compound  symmetry  case  method  remark  formation energy with Fermi level at valence band top (charge +2) [eV]
AlN (aluminium nitride)  P6₃mc  Al-site vanadium, in the growth that favours it most  ML-r2SCAN with HSE06 band edges  further charges may be stable  -2.77
Zn₂SiO₄ (zinc orthosilicate)  Pbam  native O interstitial (Oᵢ), in the growth that favours it most  ML-r2SCAN with HSE06 band edges  further charges may be stable  2.22
Mg₂CdS₃  Cc  Cd-site vacancy (V_Cd), in the growth that favours it most  ML-r2SCAN+rVV10 with HSE06 band edges  further charges may be stable  1.09
Ba₂O(CN₂)  R-3m  Ba-site Pd (Pd_Ba), in the growth that favours it most  ML-r2SCAN with HSE06 band edges  further charges may be stable  1.52
Cs2Cd2Po2S  C2/m  Cs vacancy, in the growth that favours it most  ML-r2SCAN+rVV10 with HSE06 band edges  further charges may be stable  1.46
YSbO₄  C2/c  O-site N (N_O), in the growth that favours it most  ML-r2SCAN with HSE06 band edges  further charges may be stable  0.50
In₂HfO₅  Cmcm  In-on-Hf antisite (In_Hf), in the growth that favours it most  ML-r2SCAN with HSE06 band edges  further charges may be stable  0.84
Ba3P2O8  C2/c  O vacancy, in the growth that favours it most  ML-r2SCAN+rVV10 with HSE06 band edges  further charges may be stable  -4.65
Li₂AgP₄O₁₂  P-1  O-site N (N_O), in the growth that favours it most  ML-r2SCAN with HSE06 band edges  further charges may be stable  2.40
BiIrSe  P213  As on Se's site, in the growth that favours it most  ML-r2SCAN with HSE06 band edges  further charges may be stable  1.40
HgCd2SeS2  Cmc21  P on S's site, in the growth that favours it most  ML-r2SCAN+rVV10 with HSE06 band edges  further charges may be stable  1.33
Ba₂Sn  Pnma  Ba-site vacancy (V_Ba), in the growth that favours it most  ML-r2SCAN with HSE06 band edges  further charges may be stable  2.20
HgMgS2  P-4m2  S on Hg's site, in the growth that favours it most  ML-r2SCAN with HSE06 band edges  further charges may be stable  0.71
HgCdS2  Pna21  S on Hg's site, in the growth that favours it most  ML-r2SCAN with HSE06 band edges  further charges may be stable  0.75
InO (indium(II) oxide)  I4/mmm  O-site N (N_O), in the growth that favours it most  ML-r2SCAN with HSE06 band edges  further charges may be stable  2.12
Tl₂GaAlS₄  I-4  Ga-site Ni (Ni_Ga), in the growth that favours it most  ML-r2SCAN+rVV10 with HSE06 band edges  further charges may be stable  0.90
SrHfN₂  R-3m  Hf-site Sn (Sn_Hf), in the growth that favours it most  ML-r2SCAN with HSE06 band edges  further charges may be stable  2.24
ordered Zn₀.₇₅Cd₀.₂₅Se  I-42m  Zn-site vacancy (V_Zn), in the growth that favours it most  ML-r2SCAN+rVV10 with HSE06 band edges  further charges may be stable  1.68
Dy₂ZnS₄  Pnma  S-site N (N_S), in the growth that favours it most  ML-r2SCAN with HSE06 band edges  further charges may be stable  1.98
Cs₂NpSnTe₄  P2/m  Te-site vacancy (V_Te), in the growth that favours it most  ML-r2SCAN+rVV10 with HSE06 band edges  further charges may be stable  0.87
HgAl₂S₄  I-4  Hg-site vacancy (V_Hg), in the growth that favours it most  ML-r2SCAN+rVV10 with HSE06 band edges  further charges may be stable  0.86
ScCr₄Ga₃O₁₂  I4mm  Cr-site vacancy (V_Cr), in the growth that favours it most  ML-r2SCAN with HSE06 band edges  further charges may be stable  2.37
Bi2Te3  Pnma  interstitial Bi, in the growth that favours it most  ML-r2SCAN+rVV10 with HSE06 band edges  further charges may be stable  0.34
Ba7Hf(BO3)6  R-3  O vacancy, in the growth that favours it most  ML-r2SCAN with HSE06 band edges  further charges may be stable  -5.01
BaPbHgO₂I₂  Cm  Ba-site K (K_Ba), in the growth that favours it most  ML-r2SCAN with HSE06 band edges  further charges may be stable  0.78
BiTaO₄ (bismuth orthotantalate)  I4₁/amd  native O interstitial (Oᵢ), in the growth that favours it most  ML-r2SCAN with HSE06 band edges  further charges may be stable  1.32
ZnGa₂Se₄ (zinc selenogallate)  I-4  Ga-site vacancy (V_Ga), in the growth that favours it most  ML-r2SCAN+rVV10 with HSE06 band edges  further charges may be stable  1.57
SrNb₂O₆ (strontium metaniobate)  Pbam  Sr-site K (K_Sr), in the growth that favours it most  ML-r2SCAN with HSE06 band edges  further charges may be stable  0.08
AlSiTe₃  P-31m  Te-site N (N_Te), in the growth that favours it most  ML-r2SCAN+rVV10 with HSE06 band edges  further charges may be stable  3.55
AlNbO₄ (aluminum orthoniobate)  C2/m  Nb-site Ag (Ag_Nb), in the growth that favours it most  ML-r2SCAN with HSE06 band edges  further charges may be stable  2.55
Ca6ZrO8  Fm-3m  interstitial Ca, in the growth that favours it most  ML-r2SCAN with HSE06 band edges  further charges may be stable  -6.63
ordered In₀.₅Al₀.₅As  P-4m2  In-site Ni (Ni_In), in the growth that favours it most  ML-r2SCAN+rVV10 with HSE06 band edges  further charges may be stable  2.38